the AlSb/In0.75Ga0.25As0.75Sb0.25 heterojunction on GaSb(110) was studied in ML-HSE06+SOC (remark: this method failed a lab check), where its electron barrier from the first layer into the second equals -1.31 eV. InAs0.4375Sb0.5625/In0.125Ga0.875P on GaAs(001) was studied in ML-HSE06+SOC (remark: this method failed a lab check), where its electron barrier from the first layer into the second equals 0.64 eV. Within ML-HSE06+SOC, AlAs0.0625Sb0.9375/In0.25Al0.75As0.875Sb0.125 on In0.4375Al0.5625As(001) (remark: this method failed a lab check) is found to have an electron barrier from the first layer into the second of -0.01 eV. Within ML-HSE06+SOC, the In0.8125Al0.1875As/ZnS0.3125Te0.6875 heterojunction on GaAs0.8125Sb0.1875(110) (remark: this method failed a lab check) is found to have an electron barrier from the first layer into the second of 0.73 eV. the In0.1875Ga0.8125As/In0.25Al0.1875Ga0.5625As heterojunction on InP0.5625Sb0.4375(001) was studied in ML-HSE06+SOC (remark: this method failed a lab check), where its electron barrier from the first layer into the second equals 0.23 eV. Within ML-HSE06+SOC, the Si0.34375Ge0.65625/In0.25Al0.75As0.3125P0.6875 heterojunction on Si0.75Ge0.25(001) (remark: this method failed a lab check) is found to have an electron barrier from the first layer into the second of -0.10 eV. Within ML-HSE06+SOC, the In0.8125Ga0.1875As/Al0.5625Ga0.4375As0.1875Sb0.8125 heterojunction on InP(001) (remark: this method failed a lab check) is found to have an electron barrier from the first layer into the second of 1.10 eV. the Zn0.5Cd0.5Se/InP heterojunction on InP(001) was studied in ML-HSE06+SOC (remark: this method failed a lab check), where its electron barrier from the first layer into the second equals 0.03 eV. Within ML-HSE06+SOC, the AlN/In0.125Al0.375Ga0.5N heterojunction on GaN(0001) (remark: this method failed a lab check) is found to have an electron barrier from the first layer into the second of -1.34 eV. the In0.625Al0.375As0.5625Sb0.4375/In0.8125Al0.1875As0.9375Sb0.0625 heterojunction on In0.75Ga0.25As0.9375Sb0.0625(001) was studied in ML-HSE06+SOC (remark: this method failed a lab check), where its electron barrier from the first layer into the second equals -0.48 eV. Si0.6875Ge0.3125/Si0.59375Ge0.3125Sn0.09375 on Si0.5Ge0.5(001) was studied in ML-HSE06+SOC (remark: this method failed a lab check), where its electron barrier from the first layer into the second equals 0.14 eV. Within ML-HSE06+SOC, the In0.1875Ga0.8125As0.1875Sb0.8125/Hg0.625Cd0.375S0.25Se0.75 heterojunction on GaSb(001) (remark: this method failed a lab check) is found to have an electron barrier from the first layer into the second of -0.81 eV. Within ML-HSE06+SOC, the In0.25Al0.75As/In0.5Al0.1875Ga0.3125As heterojunction on GaAs0.0625Sb0.9375(001) (remark: this method failed a lab check) is found to have an electron barrier from the first layer into the second of -0.62 eV. Si0.1875Ge0.8125/Si0.375Ge0.625 on Sn(001) was studied in ML-HSE06+SOC (remark: this method failed a lab check), where its electron barrier from the first layer into the second equals -0.12 eV. Within ML-HSE06+SOC, the ZnS0.1875Te0.8125/In0.25Ga0.75P0.375Sb0.625 heterojunction on InAs0.4375P0.5625(110) (remark: this method failed a lab check) is found to have an electron barrier from the first layer into the second of -0.53 eV. Within ML-HSE06+SOC, the AlAs0.875P0.125/Zn0.5625Cd0.4375S0.875Te0.125 heterojunction on GaAs(110) (remark: this method failed a lab check) is found to have an electron barrier from the first layer into the second of -0.46 eV. the In0.3125Al0.6875Sb/GaSb heterojunction on InP(001) was studied in ML-HSE06+SOC (remark: this method failed a lab check), where its electron barrier from the first layer into the second equals 0.06 eV. the Ge/Ge0.96875Sn0.03125 heterojunction on Si0.375Ge0.625(001) was studied in ML-HSE06+SOC (remark: this method failed a lab check), where its electron barrier from the first layer into the second equals -0.04 eV. Within ML-HSE06+SOC, the Al0.5625Ga0.4375As/GaAs0.75P0.25 heterojunction on GaAs(001) (remark: this method failed a lab check) is found to have an electron barrier from the first layer into the second of -0.19 eV. the Zn0.5Cd0.5Se/In0.8125Ga0.1875P heterojunction on InP(001) was studied in ML-HSE06+SOC (remark: this method failed a lab check), where its electron barrier from the first layer into the second equals 0.07 eV. Within ML-HSE06+SOC, the In0.1875Al0.0625Ga0.75As/Hg0.375Zn0.625Se heterojunction on GaP(110) (remark: this method failed a lab check) is found to have an electron barrier from the first layer into the second of -0.43 eV. the Si0.0625Ge0.9375/Al0.875Ga0.125Sb heterojunction on MgS0.8125Se0.1875(110) was studied in ML-HSE06+SOC (remark: this method failed a lab check), where its electron barrier from the first layer into the second equals 0.02 eV. the GaAs/In0.0625Al0.9375As0.5625Sb0.4375 heterojunction on In0.535Al0.465As(001) was studied in ML-HSE06+SOC (remark: this method failed a lab check), where its electron barrier from the first layer into the second equals 0.66 eV. GaAs0.5625P0.4375/GaAs0.625P0.375 on GaAs(001) was studied in ML-HSE06+SOC (remark: this method failed a lab check), where its electron barrier from the first layer into the second equals -0.04 eV.